Output of a DFT surrogate (not simulated directly).

C8H8Ag2N6O11Zn (P-1); ML-r2SCAN+rVV10; enthalpy of formation -0.5 eV per atom
Sc₁₉As₅S₁₈(010) (C2/m); ML-r²SCAN; γ_surf 0.6 J/m²